Machine-learning estimates, not calculations

silicon, interstitial Co next to substitutional N on the Si site; surrogate HSE06; binding energy (Fermi level at mid-gap) 1.22 eV
cassiterite (SnO2), single Mg atom replacing Sn directly beside one Ge atom in place of a host Sn atom; ML-estimated HSE06; energy gain upon Ge_Sn(0) + Mg_Sn(-2) → Ge_Sn–Mg_Sn(-2) 0.11 eV